Rough figures, taken from calculations and perturbed at random.

Turning to the nitrogen-iron pair (N_i–Fe_Ga) in hexagonal gallium nitride, the approximate HSE06 charge-state transition level (0/−) under the CBM amounts to 0.43 eV.
Our approximate HSE06 estimate of the charge-state transition level (0/−) under the CBM for the calcium-aluminum pair (Ca_Zr–Al_Zr) in monoclinic zirconia (remark: the host may rearrange around Al_Zr–Ca_Zr(0); the host may rearrange around Al_Zr–Ca_Zr(-1)) is about 4.27 eV.
Result for 1L-antimonene/1L-TeO2 (remark: this method failed a lab check: barrier for holes), approximate r²SCAN+rVV10 with HSE06 band edges level, E_v(TeO2) - E_v(antimonene): about -2.1 eV.
For the charge-state transition level (3+/+) referenced to the VBM for the hydrogen-carbon pair (H_i–C_O) in monoclinic zirconia (P21/c, No. 14), the approximate r2SCAN value is about 1.32 eV.
If approximate HSE06 + SOC is used for the interface of In0.9375Ga0.0625P with In0.9375Al0.0625As0.125P0.875, pseudomorphic on In0.5Al0.5As(001), the resulting E_v(In0.9375Ga0.0625P) - E_v(In0.9375Al0.0625As0.125P0.875) is -0.01 eV.
For the nitrogen-magnesium pair (N_O–Mg_In) in cubic indium oxide (remark: the host may rearrange around Mg_In–N_O(+4)), we find the approximate HSE06 metastable charge-state transition level (4+/3+) under the CBM to be 1.09 eV.
Turning to the PtBi2/Ge(111) contact (remark: this method failed its lab check), the approximate r²SCAN with HSE06 band edges Schottky barrier Φ_n amounts to about 1.34 eV.
For the aluminum-aluminum pair (Al_Ge–Al_Ge) in α-germanium (remark: Al_Ge–Al_Ge(0) may not be converged), approximate HSE06 gives the charge-state transition level (0/−) under the CBM as 0.23 eV.
For YSi2(101) (I41/amd) deposited on Bi2Te3(0001) (R-3m) (remark: this method failed a lab check: work of separation), the approximate r²SCAN+rVV10 ideal work of separation is 1.23 J m⁻².
